Estimates, from a fitted model

Columns: ML-estimated band gap [eV]; ML-estimated bulk modulus [GPa]; ML-estimated volume per atom [Å³]; ML-estimated thermal conductivity [W/(m K)]; ML-estimated modulus of rigidity [GPa]
TiS1.9Se0.1 = 0.59 46.8 19.33 3.87 28.3
Sn0.2Ge0.8Se = 1.01 34.9 24.1 0.80 16.6
Eu3N8O6Sb6 = 1.58 71 15.57 3.84 33.0
Ba5As3H = 0.97 32.4 32.9 0.96 18.5
Ge0.3Ca0.7Se = 2.12 47.5 25.6 1.26 28.0
Cu2ZnSn0.31Ge0.69S4 = 1.91 80 19.12 2.85 32.9
AuInSe2 = 0.87 45.9 26.3 1.68 14.4
Pt0.7Hf0.3S2 = 1.28 46.2 19.65 14.2 27.5
YSnClO2 = 3.13 46.2 18.77 2.23 25.4
Mn0.8Fe0.2O (P63mc) = 3.09 127 11.94 4.52 40.4
LiYTe4O10 = 3.96 43.9 15.40 1.17 26.4
KHoO3 (No. 148) = 4.40 76 15.61 2.26 35.3
Tl6Ni(TeO5)2 = 2.41 56 16.80 0.97 22.1
Sc5Si3O12 = 5.66 156 11.41 7.2 76
BaSmCuO3 = 2.96 90 17.63 1.84 35.6
Hf0.6Re0.4NCl0.7 = 1.77 63 17.05 6.4 35.5